The numbers that follow are not calculations or measurements: all are machine-learned estimates of what the specified method would give. Some random noise has been added.

With exchange and correlation described by surrogate r2SCAN, the relaxed interfacial work of separation for wurtzite-type ZnO(10-10) covered first with Cl at a dose of 6.0e14 cm^-2 and then with Re(0001) (remark: not checked against measurements) is 0.17 J/m2.
System: Li substituting for W next to an extra O atom between lattice sites in WSe2 (P63/mmc); functional: surrogate HSE06; pair dissociation energy (energy needed to split the neutral pair into isolated neutral defects): 0.7 eV.
Modelling Fe(110) on O-ended delafossite-type PdCoO2(0001) with O at 1/4 monolayer coverage where the two meet (remark: this method has passed no lab check, and failed one on pairs that react) with surrogate r2SCAN+rVV10, one finds that the relaxed separation work (lower of the values for leaving the impurity on the film or on the substrate) is 2.6 J/m2.
Surrogate HSE06 puts the neutral complex binding energy for a single S interstitial as a nearest neighbour of the Mn-on-Ge substitution in germanium at 1.2 eV.
In the case of C at an interstitial site located at the Si(110)/SrGe boundary (remark: an idealized interface), the segregation energy (minimum dopant energy over interface sites minus its energy within the semiconductor) from surrogate r2SCAN is about -2.4 eV.
When Ge occupying one Si site in the interfacial region of Cu2As/Si(001) (remark: an idealized interface) is treated with surrogate r2SCAN, the dopant segregation energy (positive if the dopant prefers the semiconductor interior to every interface site) is -0.17 eV.
Based on surrogate r2SCAN, the dopant segregation energy (best interface site relative to the semiconductor interior, negative if the interface is preferred) for one Zn atom in an interstitial position at the interface of YRh5 on Si(110) (remark: an idealized interface) is estimated at about -3.1 eV.
Surrogate HSE06 predicts the defect-defect binding energy for a pair of adjacent defects in rutile TiO2 comprising substitutional Sn on the Ti site and F substituting for O (remark: all defects neutral) to be about 1.04 eV.
With exchange and correlation described by surrogate HSE06, the stepwise interstitial binding energy for the complex formed when Mo at an interstitial site joins a vacancy whose nearest neighbours include four Mg in germanium (remark: all defects neutral) is 2.4 eV.
